Estimated by a model fitted to DFT

- wurtzite ZnO, Be_Zn substitution paired with substitutional C on the O sublattice: ML-predicted HSE06 pair binding energy at total charge +4 1.5 eV
- HfZrO4 (Pc), Ti in place of one Zr atom next to a H_i interstitial, an ordered alloy: ML-estimated HSE06 stabilization energy of the pair in Ti_Zr(-1) + H_i(+1) → Ti_Zr–H_i(0) 0.47 eV
- SiGe, ordered as zinc blende (the real alloy is random), first-neighbour pair formed by one Ga atom in place of a host Ge atom and the Cr_i defect: ML-estimated HSE06 binding energy at E_F = the conduction band's bottom 0.28 eV
- β-Ga2O3, Be_Ga-N_i complex: surrogate HSE06 binding energy with the Fermi level at the conduction band's bottom -0.16 eV
- θ-Al2O3, Zr-on-Al substitution in the first coordination shell of the C_O substitutional defect: estimated HSE06 pair binding energy for a Fermi level at mid-gap 0.62 eV
- zinc-blende GaAs, one Li atom in place of a host Ga atom adjacent to the C-on-As substitution: ML-estimated HSE06 pair binding energy (C_As(-1) + Li_Ga(-1) → C_As–Li_Ga(-2)) -0.14 eV
- α-quartz SiO2, single Li interstitial paired with the Be interstitial at nearest-neighbour distance: ML-HSE06 binding energy (positive if they attract) (Be_i(0) + Li_i(-1) → Be_i–Li_i(-1)) 0.57 eV
- zircon (ZrSiO4), Sc on the Zr sublattice directly beside the Sc_Si substitutional defect: estimated HSE06 reaction energy gain for Sc_Si(-1) + Sc_Zr(-1) → Sc_Si–Sc_Zr(-2) -0.24 eV